About these data: all values are estimated by a machine-learned model of the named method and are neither calculated nor measured. Some random noise has been added.

Estimated DFT-HSE06 association energy (energy released on pairing) for neutral pair from neutral constituents for a P-for-O substitution complexed with a La-for-Sc substitution in cubic scandium oxide: 0.1 eV.
Property: binding energy of the complex (energy released on pairing) for neutral defects; system: the Co-Mo pair (Co_i–Mo_Ga) in gallium nitride; estimated DFT-HSE06 value: 1.8 eV.
Estimated DFT-HSE06 predicts the binding energy (positive if they attract) (between neutral defects) for Bi on N's site next to interstitial Sc in wurtzite GaN (P63mc) to be 0.33 eV.
For the pair binding energy (positive if bound) for neutral defects of B on Hf's site next to interstitial O in HfSiO4 (I41/amd), estimated DFT-HSE06 yields 1.7 eV.
Using estimated DFT-HSE06, we find that the binding energy (positive if they attract) (between neutral defects) for the Ru–Pt complex (Ruᵢ–Ptᵢ) in zinc-blende ZnSe is about 1.4 eV.
Estimated DFT-HSE06 puts the E_bind (neutral defects, positive means attraction) for a Na interstitial defect paired with P on the Zn site in ZnO at about 1.05 eV.
For a system consisting of a pair made of Si-site Ca and a B interstitial in 4H-SiC (#186), the estimated DFT-HSE06 Eb for neutral pair from neutral constituents (energy cost of separating the pair) is 3.6 eV.
When Se on N's site next to interstitial Au in beta-Si3N4 (P63/m) is treated with estimated DFT-HSE06, the E_bind for neutral defects (positive if bound) is about 2.9 eV.
Checked the estimated DFT-HSE06 binding energy E_b (neutral defects, positive means attraction) for interstitial Co next to interstitial W in anatase TiO2 (I41/amd) and got -0.03 eV.
The predicted binding energy of the complex (energy cost of separating the pair) for neutral defects for the complex formed by cadmium incorporated on the yttrium sublattice and aluminum at an interstitial site in C-type yttrium sesquioxide, using estimated DFT-HSE06, is about 5.28 eV.
In estimated DFT-HSE06, the pairing energy for neutral pair from neutral constituents (positive means attraction) associated with a vacancy of O next to Zn on Ce's site in ceria (CeO2) (Fm-3m) is 2.9 eV.
Note on the V_Ti–Si_Ti center in rutile (TiO2): binding energy (positive if they attract) (between neutral defects) with estimated DFT-HSE06 is 0.43 eV.
The table lists the estimated DFT-HSE06 binding energy (neutral defects, positive means attraction) for the Fe–Na complex (Fe_i–Na_i) in anatase titania as 0.5 eV.
Note on the phosphorus-bismuth pair (PAl–BiN) in 2H-AlN: pair binding energy for neutral defects (positive = bound) with estimated DFT-HSE06 is about 1.1 eV.
